Predictions of a model fitted to DFT for real and hypothetical materials (not first-principles results)

NaLi2AsO4 (Pmn21); ML-HSE; predicted band-gap energy: 6.13 eV
InGaP2(110)–Nb3Te interface; ML-r2SCAN with HSE06 band edges (remark: this method failed a lab check); electron injection barrier: 0.86 eV
Ca3Mg6B2As4P4 (Pca21); ML-r2SCAN and r2SCAN+rVV10; optical dielectric constant: 7.98
amorphous Zr0.56Ta0.28Al0.16O2.06; ML-r2SCAN+rVV10 (remark: a learned potential made the glass); E-modulus: 126 GPa
Ba3Sr2V2O12 (P3m1); ML-r²SCAN; predicted band-gap energy: 2.43 eV
Sc2PtNi (I4/mmm); ML-r²SCAN; plasma frequency ωp: 5.74 eV
Mg3S9B36C (R3m), at 300 K; ML-r²SCAN; isotopically pure lattice thermal conductivity: 8.4 W m-1 K-1
Ga0.5625Al0.4375Sb/MgSe0.75S0.25, coherently strained to (001)-oriented InP; ML-HSE06 + SOC (remark: this method failed a lab check); ΔEc (MgS0.25Se0.75 relative to Al0.4375Ga0.5625Sb): -0.06 eV
amorphous S23Se58Si19; an ML model of a learned potential; density (d): 3.02 g/cm^3
SiGe(100)–Pd3B interface; ML-r²SCAN; interfacial energy γ: -0.21 J/m2
rhombohedral LiRhO2(0001) covered by orthorhombic MgGeN2(010), coincidence cell 2; ML-r2SCAN+rVV10 with HSE06 band edges; ΔEv (MgGeN2 relative to LiRhO2): -0.58 eV
KNbO3/YLu0.5Sc0.5O3, coherently strained to (001)-oriented PbHfO3; an ML model of a dielectric-dependent hybrid + SOC (remark: this method failed a lab check); ΔEv (KNbO3 relative to YSc0.5Lu0.5O3): 0.16 eV